Compound  Space group  Method  Result
ScAlF<sub>6</sub>  Cm  ML-r2SCAN  electronic permittivity 2.03
CaSiO<sub>2</sub>  P2<sub>1</sub>/m  ML-HSE06  electronic permittivity 4.50
Li<sub>3</sub>YO<sub>3</sub>  C2/m  ML-r2SCAN  electronic permittivity 3.25
SnTa4O12  C2  ML-r2SCAN  electronic permittivity 4.89
GeTa<sub>2</sub>O<sub>7</sub>  P2<sub>1</sub>/c  ML-r2SCAN  electronic permittivity by r2SCAN 4.69
K<sub>3</sub>Sc<sub>2</sub>Te<sub>3</sub>PS<sub>3</sub>  Pna2<sub>1</sub>  ML-HSE06  electronic permittivity 5.93
Ca<sub>2</sub>MgSn<sub>2</sub>O<sub>7</sub>  P-42<sub>1</sub>m  ML-r2SCAN  electronic permittivity 3.37
GaSBiO6  P42nm  ML-r2SCAN and HSE06  electronic permittivity 4.40
Ba<sub>8</sub>Mo<sub>7</sub>N<sub>24</sub>Te  P1  ML-r2SCAN  electronic permittivity by r2SCAN 7.46
HBO<sub>2</sub>  P1  ML-HSE06  electronic permittivity 2.59
AgCuGa2Se4  I-4  ML-r2SCAN  electronic permittivity by r2SCAN 9.0
Cs<sub>2</sub>UOCl<sub>5</sub>  I4mm  ML-HSE06  electronic permittivity 2.76
Bi<sub>2</sub>CuAlS<sub>5</sub>  P-1  ML-r2SCAN and r2SCAN+rVV10  electronic permittivity 9.5
La<sub>2</sub>Cu<sub>2</sub>O<sub>2</sub>TeC  P6<sub>1</sub>  ML-r2SCAN  electronic permittivity 8.0
Sr<sub>23</sub>ZnSi<sub>8</sub>O<sub>40</sub>  P2  ML-r2SCAN  electronic permittivity by r2SCAN 3.12
Be<sub>3</sub>Te<sub>5</sub>  P4<sub>2</sub>/nnm  ML-HSE06  electronic permittivity 8.4
SrCd4Cu7O8  Cm  ML-r2SCAN+U and PBEsol+U  electronic permittivity 8.1
Li<sub>6</sub>NIBr<sub>2</sub>  C2/m  ML-r2SCANh  electronic permittivity 3.39
Y<sub>7</sub>SbAt<sub>2</sub>Br<sub>14</sub>  C2/m  ML-HSE06  electronic permittivity 4.76
YHO  R-3m  ML-r2SCAN  electronic permittivity by r2SCAN 4.40
Dy<sub>2</sub>TaNbO<sub>8</sub>  I4<sub>1</sub>/a  ML-HSE06  electronic permittivity 4.24
Ga<sub>2</sub>SiTe<sub>5</sub>  Cmc2<sub>1</sub>  ML-r2SCAN  electronic permittivity by r2SCAN 9.7
Ca3S2Cl2  I213  ML-HSE06  electronic permittivity 3.62
Nd<sub>2</sub>O<sub>3</sub>  Amm2  ML-PBE0  electronic permittivity 3.89
RbF·2H<sub>2</sub>O  Pmc2<sub>1</sub>  ML-r2SCAN and r2SCAN+rVV10  electronic permittivity 2.01
Mg<sub>6</sub>Ti<sub>2</sub>V<sub>2</sub>O<sub>15</sub>  P2<sub>1</sub>2<sub>1</sub>2<sub>1</sub>  ML-HSE06  electronic permittivity 3.76
NaH<sub>6</sub>ZnO<sub>6</sub>Br  Cmc2<sub>1</sub>  ML-r2SCAN and r2SCAN+rVV10  electronic permittivity 2.47
SrAgCl<sub>5</sub>  C2/c  ML-r2SCAN and HSE06  electronic permittivity 5.43
Gd2SnO5  Pmm2  ML-HSE06  electronic permittivity 3.79
HgSb2O6  P-31m  ML-r2SCAN  electronic permittivity 4.42
K<sub>3</sub>AsF<sub>6</sub>  P2<sub>1</sub>/c  ML-r2SCAN  electronic permittivity 2.17
La<sub>2</sub>MgSiSe<sub>6</sub>  R-3  ML-r2SCAN  electronic permittivity by r2SCAN 7.96